Machine-learning estimates, not calculations

We ran surrogate r2SCAN+rVV10 on Pm-3m ScPt3(100) on Fm-3m BaO(100) (remark: this method failed a lab check: work of separation) and found that its interfacial work of separation is 1.98 J m⁻².
We ran surrogate r2SCAN+rVV10 on erbium antimonide (100)/gallium arsenide (100) (remark: this method failed a lab check: work of separation) and found that its interfacial work of separation is 0.89 J m⁻².
We ran surrogate r2SCAN+rVV10 on YIr2(111)/ditungsten carbide (010) and found that its interfacial work of separation is 4.42 J m⁻².
When Pm-3m TiRe(100) on I4/mmm TaNi2(110) is calculated with surrogate r2SCAN+rVV10, the interfacial work of separation is 5.35 J m⁻².
We ran surrogate r2SCAN+rVV10 on MnIr(101)/MgAg(110) and found that its interfacial work of separation is 2.85 J m⁻².
When Fm-3m Cu(110) on I4/mmm Gd2BiO2(101) is calculated with surrogate r2SCAN+rVV10, the interfacial work of separation is 1.59 J m⁻².
We ran surrogate r2SCAN+rVV10 on CoSn(0001)/magnesium tetraboride (001) (remark: this method failed a lab check: work of separation) and found that its interfacial work of separation is 3.61 J m⁻².
We ran surrogate r2SCAN+rVV10 on the barium tungstate (001) (scheelite type)–beryllium(0001) interface (remark: this method failed a lab check: a work of adhesion's change between two substrates) and found that its interfacial work of separation is 0.52 J m⁻².
When the titanium dioxide (100) (rutile structure)–tin(100) interface is calculated with surrogate r2SCAN+rVV10 (remark: this method failed a lab check: a work of adhesion's change between two substrates), the interfacial work of separation is 0.48 J m⁻².
When TaNi2(001)/cesium tellurium bromide (111) is calculated with surrogate r2SCAN+rVV10 (remark: this method failed a lab check: work of separation), the interfacial work of separation is 1.11 J m⁻².
When I4/mmm WSi2(101) on P6/mmm TaB2(10-11) is calculated with surrogate r2SCAN+rVV10, the interfacial work of separation is 3.68 J m⁻².
We ran surrogate r2SCAN+rVV10 on Co2Al9(001)/mercuric iodide (001) (remark: this method failed a lab check: work of separation) and found that its interfacial work of separation is 0.93 J m⁻².
We ran surrogate r2SCAN+rVV10 on MgCu2(110)/Ba3As14(010) (remark: this method failed a lab check: work of separation) and found that its interfacial work of separation is 1.61 J m⁻².
We ran surrogate r2SCAN+rVV10 on indium(001)/bismuth oxyselenide (103) (remark: this method failed a lab check: work of separation) and found that its interfacial work of separation is 0.67 J m⁻².
When cobalt disilicide (110)/CaPtO3(110) is calculated with surrogate r2SCAN+rVV10 (remark: this method failed a lab check: work of separation), the interfacial work of separation is 3.49 J m⁻².
When P6/mmm ZrB2(11-20) on Pm-3m TbHg(100) is calculated with surrogate r2SCAN+rVV10, the interfacial work of separation is 3.31 J m⁻².
When lead selenide (100)/zinc diselenide (110) is calculated with surrogate r2SCAN+rVV10, the interfacial work of separation is 0.44 J m⁻².
We ran surrogate r2SCAN+rVV10 on calcium metaantimonate (10-12)/SrZnF4(001) and found that its interfacial work of separation is 1.22 J m⁻².
When yttrium monoselenide (100)/AlO2H(100) is calculated with surrogate r2SCAN+rVV10 (remark: this method failed a lab check: work of separation), the interfacial work of separation is 0.47 J m⁻².
When copper germanide (100)/tungsten disilicide (110) is calculated with surrogate r2SCAN+rVV10, the interfacial work of separation is 3.08 J m⁻².
When CuAl(001)/SrAg5(0001) is calculated with surrogate r2SCAN+rVV10, the interfacial work of separation is 2.19 J m⁻².
When RbHoSe2(0001)/hexagonal zinc sulfide (10-10) [4H polytype] is calculated with surrogate r2SCAN+rVV10, the interfacial work of separation is 0.22 J m⁻².
We ran surrogate r2SCAN+rVV10 on LaPb3(100)/niobium ditelluride (20-1) and found that its interfacial work of separation is 1.13 J m⁻².
When P63/mmc Zr2InN(0001) on P4/mmm TiAlN2(001) [rock salt (100)] is calculated with surrogate r2SCAN+rVV10, the interfacial work of separation is 3.24 J m⁻².
When tantalum trisulfide (10-1)/tin(101) is calculated with surrogate r2SCAN+rVV10, the interfacial work of separation is 0.4 J m⁻².
When Ti3AlC(111)/aluminum diboride (0001) is calculated with surrogate r2SCAN+rVV10, the interfacial work of separation is 6.03 J m⁻².
We ran surrogate r2SCAN+rVV10 on I4/mmm TaNi2(001) on F-43m GaP(110) (remark: this method failed a lab check: work of separation) and found that its interfacial work of separation is 3.16 J m⁻².
When R-3m KPrO2(10-14) on C2/c GdNbO4(010) is calculated with surrogate r2SCAN+rVV10, the interfacial work of separation is 1.03 J m⁻².
When aluminum(111)/AlInAs2(001) [zincblende (100)] is calculated with surrogate r2SCAN+rVV10 (remark: this method failed a lab check: work of separation), the interfacial work of separation is 0.94 J m⁻².
We ran surrogate r2SCAN+rVV10 on CoSn(10-10)/Ta2AlC(0001) and found that its interfacial work of separation is 4.59 J m⁻².
When LaPd3(100)/SrGa4(101) is calculated with surrogate r2SCAN+rVV10, the interfacial work of separation is 3.13 J m⁻².
When MgO2H2(0001)/SmSI(0001) is calculated with surrogate r2SCAN+rVV10, the interfacial work of separation is 0.17 J m⁻².